1. crystalline NiOs deposited on a-HfO2: ML-DFT (r2SCAN) (remark: a learned potential made the glass; this method failed a lab check) effective work function (EWF) 4.6 eV
2. orthorhombic SiSbAs (201) surface in Pbam: ML-DFT (r2SCAN) surface energy per unit area 0.2 J m⁻²
3. hexagonal Rh9Bi12Ga3Mn5 in P6/mmm: ML-DFT (r2SCAN) (remark: without LO-TO splitting) highest optical phonon frequency at Γ 242 cm-1
4. Zn5In15As3CN8 in P2221: ML-DFT (r2SCAN) predicted E_gap 0.0 eV
5. rhombohedral InNiTe2 in R3m: ML-r2SCAN+rVV10 predicted E_gap 0.0 eV
6. 50TiO2–50TeO2 glass (mol%): ML-DFT (r2SCAN) (remark: a learned potential made the glass) static dielectric constant 25
7. monoclinic W2La2O9 in P21/c: ML-hybrid DFT (HSE06) predicted E_gap 4.6 eV
8. Rb2LiSi4As5Te2 in Cmc21, (110) surface: ML-DFT (r2SCAN) IP 4.3 eV